However they are worded, all statements below give machine-learned estimates of the named method's results, not calculations or measurements. Some random noise has been added.

For Ge containing the O_i defect attached to a dopant-vacancy complex of composition Te3V, ML-HSE06 gives the interstitial trapping energy (energy before capture minus energy after, neutral charge states throughout) as 1.1 eV.
In ML-HSE06, the pairwise binding energy associated with As occupying one W site and Sb on the S sublattice on neighbouring sites in bulk 2H-WS2 (remark: all defects neutral) is 0.2 eV.
System: N on the Si sublattice at the buried interface of Cu-covered Si(001) (remark: an idealized interface); functional: ML-r2SCAN; segregation energy per atom (most stable interface position minus a position inside the semiconductor): about -1.9 eV.
With exchange and correlation described by ML-HSE06, the binding energy (drop in energy from two distant neutral defects to one neutral pair) for the 1NN complex of the Au_Si substitutional defect with a single Be atom replacing Si in SiGe is 0.8 eV.
For the pairing energy (isolated neutral defects minus neutral pair, positive if bound) for a single H atom replacing O directly beside one Nb atom in an interstitial position in polar orthorhombic HfO2, the ML-HSE06 value is about 2.2 eV.
The segregation energy (final minus initial energy as the dopant leaves the semiconductor interior for the best interface site) obtained with ML-r2SCAN for the Ni_i defect at the interface of SiGe(001) with an overlayer of Sr5Si3 (remark: an idealized interface) is -1.15 eV.
For Se on the O sublattice adjacent to Sn on the Si sublattice in α-quartz SiO2, the association energy (energy released on pairing, with all species neutral) at the ML-HSE06 level of theory is 1.4 eV.
In the ML-HSE06 description of a complex of a vacancy left by a missing Cu atom and Bi on the O sublattice at nearest-neighbour separation in cuprite Cu2O, the complex binding energy (sum of the two neutral formation energies minus that of the neutral pair) is 1.3 eV.
[ML-r2SCAN+rVV10] The relaxed work of separation (impurity left on the energetically preferred surface) for the Rh(001)/ZrSiO4(101) (zircon structure) boundary decorated with N at a dose of 7.6e14 cm^-2 (remark: this method failed a lab check: a work of adhesion's change between two substrates) is 1.0 J/m2.
